Surrogate-model predictions (not first-principles results).

According to ML-r2SCAN+rVV10, HRe3Se4 (space group #63) has a hole eff. mass of 1.44 m_e.

At the ML-r2SCAN with HSE06 band edges level, vanadium at the Sn position in P2SnZn (space group #122) (remark: further charges may be stable) shows a (0/+1) donor level above the valence band of 0.11 eV.

At the ML-HSE06 + SOC level, an InxGa1−xAs (x = 0.9375)/GaAs1−xSbx (x = 0.6875) heterostructure grown on GaSb(001) (remark: this method failed a lab check) shows a conduction band discontinuity ΔEc (positive if higher in the second layer) of 0.54 eV.

According to ML-r²SCAN, Pd6SbZr (space group #123) has a room-temperature resistivity of 28.3 μΩ·cm.

At the ML-r²SCAN level, Au3Ca3Ga2Pd4Zn3 (space group #139) shows an estimated bandgap energy of 0.00 eV.

According to ML-r²SCAN, Ti2CoZn5 (space group Pbam) has a bare plasma frequency ωpl of 2.81 eV.

At the ML-r2SCAN+rVV10 level, bcc Li(100) on a cubic CoSi2(110) substrate (remark: this method failed a lab check) shows a work of separation of 2.32 J/m².

At the ML-r²SCAN level, MgSiTiOxNy glass (Mg:Si:Ti = 52:43:5, O:N = 85:15) (remark: a learned potential made the glass) shows an energy of formation (E_form) of -2.64 eV atom⁻¹.

According to ML-r²SCAN, Ge2ScW(101) (space group #62) has a surface energy γ of 1.30 J/m².

According to ML-r²SCAN, a Ni3Ti/amorphous SiO2 stack (remark: a learned potential made the glass; this method failed a lab check) has an EWF of 4.19 eV.

At the ML-r²SCAN level, amorphous Pb58Ge42 oxide (remark: a learned potential made the glass) shows a DC dielectric constant of 16.0.

According to ML-r²SCAN, PaMgCAs (space group P4/nmm) (remark: without LO-TO splitting) has a maximum zone-center phonon frequency (no LO-TO splitting) of 595 cm-1.